# Learned estimates of DFT results for possibly hypothetical materials (not first-principles results)

Q: What does ML-r2SCAN+rVV10 give for face-centered cubic Pt (111) on a cubic CdS (111)A substrate, lattice match 2 (remark: this method failed a lab check)?
A: The work of separation W_sep is 1.9 J/m^2.

Q: What does ML-r2SCAN meta-GGA give for Mg15V3SnO20 (No. 43)?
A: The ion-clamped dielectric constant is 3.8.

Q: What does ML-DFT (PBEsol) give for the (101) surface of HfAl2Sn (No. 139)?
A: The vacuum work function is 4.2 eV.

Q: What does an ML model of the study of adsorption in HSE06 (starting from r2SCAN's structures) give for the (121) surface of Y5AsS4 (No. 25)?
A: The hydrogen adsorption energy calculated with the HSE06 hybrid functional is 0.0 eV.